Estimates, from a fitted model

For each compound: ML-estimated Debye characteristic temperature [K]; ML-estimated highest zone-center phonon frequency [meV]
Ba6InAg3As6, 215 24
SiMoRh, 443 53
EuTe2P2, 188 45
Yb3Te4, 167 17
TmNi2Sn, 311 28
YCuPd, 236 24
RuTa3, 320 30
Mg2VCu9, 323 38
EuPt2Ge, 187 26
LiIn2Cu, 260 38
CeSi3, 413 48
SrCd3Fe2Se6, 195 30
Ca0.44Sr0.56Pd3P, 225 42
YMnSn [P-62m], 278 26
FeCr3Se4, 220 33
SbF5 (antimony pentafluoride), 234 92